Rough figures, taken from calculations and perturbed at random

Within approximate HSE06, substitutional F on the O sublattice next to N on the O site in α-Al2O3 is found to have a binding energy for F_O(+1) + N_O(+1) → F_O–N_O(+2) of -0.68 eV. Within approximate HSE06, C on As's site next to a vacancy of Ga in ZB GaAs (remark: C_As–v_Ga can rearrange into a lower defect; v_Ga can rearrange into a lower defect) is found to have a binding energy (attraction positive) for C_As(-1) + v_Ga(-1) → C_As–v_Ga(-2) of 0.01 eV. Within approximate HSE06, the N_O-N_O pair in wurtzite ZnO (space group P63mc) is found to have a pair binding energy at total charge +2 of 3.87 eV. Within approximate HSE06, the first-neighbour pair formed by a vacant N site and Al occupying one Ga site in wurtzite GaN (space group P63mc) is found to have a neutral binding energy of -0.33 eV. B on the Si sublattice with B at a site normally held by Si as its nearest neighbour in zircon-type HfSiO4 was studied in approximate HSE06, where its association energy for B_Si(-1) + B_Si(-1) → B_Si–B_Si(-2) equals -0.2 eV. Within approximate HSE06, Be occupying one Si site as a nearest neighbour of the Ti_Si substitutional defect in 4H-SiC (space group P63mc) is found to have a Fermi-level-dependent binding energy at the valence band's top of 0.35 eV. Lanthanum substituting for zirconium next to a Si_Hf substitution in Hf0.5Zr0.5O2 in hafnia's polar orthorhombic form, with Hf and Zr in alternate (001) planes was studied in approximate HSE06, where its binding energy (positive if they attract) (between neutral defects) equals 1.51 eV. Within approximate HSE06, the first-neighbour pair formed by an empty Mg lattice site and a single O vacancy in MgO (space group Fm-3m) is found to have a binding energy in the neutral charge state of 6.95 eV. Within approximate HSE06, a fluorine interstitial beside aluminum in place of one gallium atom in crystalline InGaZnO4, with Ga and Zn ordered in rows (remark: Al_Ga–F_i can rearrange into a lower defect; F_i can rearrange into a lower defect) is found to have a binding energy (positive if they attract) (between neutral defects) of -0.42 eV. Within approximate HSE06, N on O's site next to interstitial H in monoclinic ZrO2 (space group P21/c) (remark: N_O–H_i(+5) may not be converged) is found to have a binding energy for N_O(+4) + H_i(+1) → N_O–H_i(+5) of -0.89 eV. The 1NN complex of Ta at a site normally held by Hf with the Al-on-Hf substitution in m-HfO2 was studied in approximate HSE06, where its binding energy (attraction positive) for Al_Hf(0) + Ta_Hf(+1) → Al_Hf–Ta_Hf(+1) equals 0.3 eV. Within approximate HSE06, C in place of one O atom next to S at an O site in α-quartz SiO2 (space group P3221) is found to have a binding energy (positive if they attract) (between neutral defects) of 0.86 eV.